Sc4Se3Te2 [C2/m] by ML-r2SCAN => room-temperature resistivity 61 micro-ohm cm
Pd4MnV3 [Cmmm] by ML-PBEsol => room-temperature resistivity 33.3 micro-ohm cm